amorphous Al49Si44Ca7 oxynitride with 11% N by ML-r2SCAN+rVV10 (remark: a learned potential made the glass) => energy of formation ΔEf -2.9 eV per atom
R-3m KSmS2(10-14) on C2/c Y2SiO5(10-1) by ML-r2SCAN+rVV10 with HSE06 band edges (remark: 4f levels left out) => valence band offset Ev(KSmS₂) − Ev(Y₂SiO₅) 2.1 eV
film of CsN₃(112) on InP(100) by ML-r2SCAN+rVV10 with HSE06 band edges => valence band offset Ev(CsN₃) − Ev(InP) -2.1 eV
Sc2Au9As [P4/mmm] by ML-r²SCAN => ωp 4.1 eV
amorphous SiO₂/HfO₂ with a mixed-oxide dipole layer (75% Ga, 25% Ca) by ML-r²SCAN (remark: a learned potential made the glass; this method failed a lab check; the HfO2 is largely crystalline) => threshold voltage shift ΔVth -0.21 V
Cu₂NiAsS₄ [I4̄2m] by ML-r²SCAN => ωp 1.4 eV
RuRhAl₄ [P4/mmm] by ML-PBEsol => ρ(300 K) 13 μΩ·cm
KTa3N5 [Cmcm], (023) surface by ML-r²SCAN => workfunction 2.6 eV